Crystal; Space group; Theory; Result
Hf3 K1 N5 Sc1; R3m; ML-r2SCAN, quasi-harmonic to first order; mean linear thermal expansion coefficient at room temperature from r2SCAN 8 10⁻⁶/K
Ir1 Mn15; Pm-3m; ML-r2SCAN; average linear thermal expansivity at room temperature 15 10⁻⁶/K
C8H8O2S2; P-1; ML-r2SCAN; average linear thermal expansivity at room temperature 24 10⁻⁶/K
B2 Co1; P6/mmm; ML-r2SCAN, quasi-harmonic to first order; mean linear thermal expansion coefficient at room temperature from r2SCAN 8 10⁻⁶/K
Fe1 Ge1 Sn2; Cmce; ML-r2SCAN; average linear thermal expansivity at room temperature 16 10⁻⁶/K
Fe1 Hf2 Ir1 O6; P-1; ML-r2SCAN+U; average linear thermal expansivity at room temperature 5 10⁻⁶/K
Ga6MoO12; R-3; ML-r2SCAN, quasi-harmonic to first order; mean linear thermal expansion coefficient at room temperature from r2SCAN 10 10⁻⁶/K
C16H17NO2; C2; ML-r2SCAN; average linear thermal expansivity at room temperature 23 10⁻⁶/K